{"compound": "stack of two BiSe₂ monolayers", "method": "ML-r²SCAN+rVV10", "remark": "this method failed a lab check", "separation work [J m-2]": 0.338}
{"compound": "Al₃Ga₄AgSr₂", "space_group": "P4̄m2, No. 115", "method": "ML-r²SCAN", "plasma energy ħω_p [eV]": 4.43}